These calculated values have been blurred a little, so none is exact

Within approximate HSE06, a single Ga atom replacing Zr immediately neighbouring one F atom in place of a host O atom in monoclinic ZrO2 (P21/c) is found to have a binding energy (attraction positive) for F_O(+1) + Ga_Zr(0) → F_O–Ga_Zr(+1) of 0.59 eV.
H migration by the interstitial mechanism in Al2O3 (R-3c) (corundum, charge -1) was studied in approximate r2SCAN, where its migration energy (in all three dimensions) equals 0.93 eV.